Learned estimates of DFT results for possibly hypothetical materials (not calculations).

ML-r²SCAN+rVV10 and r²SCAN run on InGa3Br3ClO4 [No. 2] finished: polaronic binding energy of a conduction electron = 66 meV